# Values estimated by a neural network for real and hypothetical materials (not simulated directly)

ML-r2SCAN gives ZnAu₆Zr₂ (C2/m, #12) a wavelength of the reflectance dip of 503 nm.
ML-r2SCAN gives CrIn2PdN (P4/mmm) a wavelength of the reflectance dip of 496 nm.
ML-r2SCAN gives SrZn2SnGe (P4/nmm) a wavelength of the reflectance dip of 662 nm.
ML-r2SCAN gives Sr4Sc4ZnTe5S8 (F-43m) a wavelength of the reflectance dip of 533 nm.
ML-r2SCAN gives Ta₂WV₆ (Fmmm, #69) a wavelength of the reflectance dip of 473 nm.
ML-r2SCAN gives SrLu2Sb2 (P4/nmm) a wavelength of the reflectance dip of 605 nm.
ML-r2SCAN predicts that Cu₃AgY₂ (P4/mmm, #123) has a wavelength of the reflectance dip of 447 nm.
ML-r2SCAN gives Ti₂Zr₉YN₆ (P2, #3) a wavelength of the reflectance dip of 520 nm.
ML-r2SCAN gives InV₇ (I4/mmm, #139) a wavelength of the reflectance dip of 494 nm.
ML-r2SCAN gives Ca3Mg9Ag16Sn4 (P42/mnm) a wavelength of the reflectance dip of 561 nm.
ML-r2SCAN gives Pd₄CuInLi₂ (P4/mmm, #123) a wavelength of the reflectance dip of 534 nm.
ML-r2SCAN predicts that Rh₁₂Pt₆Ni₉Sc₅Ca (Immm, #71) has a wavelength of the reflectance dip of 495 nm.
ML-r2SCAN gives AgPt₄Ir (F-43m, #216) a wavelength of the reflectance dip of 478 nm.
ML-r2SCAN+rVV10 gives PaHICl (Cm) a wavelength of the reflectance dip of 599 nm.
ML-r2SCAN gives Al₃InGa₄La₂ (P-4m2, #115) a wavelength of the reflectance dip of 495 nm.
ML-r2SCAN gives Zn₂Au₂Mg₂Sr (R-3m, #166) a wavelength of the reflectance dip of 441 nm.